Surrogate-model predictions for possibly hypothetical materials (not calculations).

| crystal | space group | system | method | result |
|---|---|---|---|---|
| AsP2 | P2/m | - | ML-r2SCAN+rVV10 | calculated density 3.37 g/cc |
| Zn3CoSr4 | Pmm2 | - | ML-DFT-r2SCAN | lateral contraction ratio ν 0.296 |
| Sn2Pd9Rh | Cmme | - | ML-DFT-r2SCAN | ħω_p (max) 3.10 eV |
| Rh4S | I-42d | - | ML-DFT-r2SCAN | density of states at the Fermi energy including spin-orbit interaction 0.93 per eV per atom |
| Au6In4Zn5F40 | P1 | at 300 K | ML-DFT-r2SCAN | lattice thermal conductivity along the c axis 1.29 W/mK |
| Ti4Ge2C3 | P-3m1 | - | ML-DFT-r2SCAN | cohesive energy (E_coh) 6.27 eV atom⁻¹ |
| Pd8RhY2 | P4/mmm | - | ML-DFT-r2SCAN | localized surface plasmon resonance quality factor −ε_1/ε_2 at 633 nm 0.04 |
| Ba2Nb2Mo2S2O19 | Pc | at 300 K | ML-DFT-r2SCAN | frequency below which phonons contribute 90% of κ_L 358 cm⁻¹ |
| Sr2ZnHfSe5 | Cmc21 | - | ML-DFT-r2SCAN | r2SCAN band gap without spin-orbit coupling 1.01 eV |
| AuIr2TlCaS5 | P1 | - | ML-r2SCAN+rVV10 | magnetic moment per atom 0.000 μ_B/atom |
| Ni3CrSr2As4 | Pm | - | ML-DFT-r2SCAN | incompressibility K 82 GPa |
| LaCsGeBr6 | C2/c | - | ML-r2SCAN+rVV10 | cohesive energy (E_coh) 3.66 eV atom⁻¹ |